Neither calculated nor measured, every value below is a machine-learned model's estimate of what the named method would find. Some random noise has been added.

We report the estimated HSE06 binding energy (drop in energy from two distant neutral defects to one neutral pair) for a complex of interstitial Zr and one Hf atom in place of a host Si atom at nearest-neighbour separation in Si (Fd-3m) as 1.21 eV.
The entry for Ga on the Ge sublattice directly beside H occupying one Si site in SiGe, ordered as zinc blende (the real alloy is random) records the estimated HSE06 pair stabilization energy (energy saved by combining two neutral defects into a neutral complex) as 0.9 eV.
Estimated HSE06 puts the neutral-pair binding energy for the nearest-neighbour configuration of Mg on the Sn sublattice and a vacancy on the O sublattice in SnO at 1.2 eV.
Modelling W occupying one Si site and Y at a site normally held by Ge side by side in SiGe (remark: all defects neutral) with estimated HSE06, one finds that the pairwise binding energy is about 3.1 eV.
Q: What is the estimated r2SCAN solute segregation energy (energy with the dopant at its preferred interface site less that with it in the semiconductor) for the Mo interstitial where Hf5Ge3 meets Si(110) (remark: an idealized interface)? A: about -3.4 eV.
System: a defect pair in rutile TiO2 with the C_i defect next to an interstitial Ni atom; functional: estimated HSE06; neutral-pair binding energy (positive when the pair is more stable than its separate neutral parts): 1.2 eV.
For reference, the estimated r2SCAN energy of segregation (dopant at the optimal interface site minus dopant in the semiconductor) for the Fe3Si/Si(111) interface with the Ge-on-Si substitution (remark: an idealized interface) is -0.2 eV.
For C on the Si sublattice at the plane of contact between Os (hcp) and Si(111) (remark: an idealized interface), the segregation energy (negative when the best interface site is more stable than a site inside the semiconductor) expected from estimated r2SCAN is -1.2 eV.
The estimated r2SCAN functional places the segregation energy (negative when the best interface site is more stable than a site inside the semiconductor) for one H atom in an interstitial position at the plane of contact between Mo and Si(001) (remark: an idealized interface) at about -0.9 eV.
For an extra Ni atom between lattice sites added to the dopant-decorated vacancy Zn3V in Si (Fd-3m), the interstitial detachment energy (cost of moving the added interstitial far from the cluster, all species neutral) expected from estimated HSE06 is 1.39 eV.
What does estimated r2SCAN give for the dopant segregation energy (positive if the dopant prefers the semiconductor interior to every interface site) of one Hf atom in an interstitial position at the interface that Si(001) forms with Zr3Ga2 (relaxed from COD 1522710) (remark: an idealized interface)? -1.5 eV.
With the estimated HSE06 functional, the trap binding energy (last interstitial only, all species neutral, positive if trapped) for the Cr_i defect bound to a monovacancy with one Ga substituted in its first shell in Ge (Fd-3m) works out to 3.2 eV.
Q: What is the estimated HSE06 association energy (energy released on pairing, with all species neutral) for a defect pair in silicon with the Mg_Si substitutional defect next to O at a site normally held by Si? A: 3.1 eV.
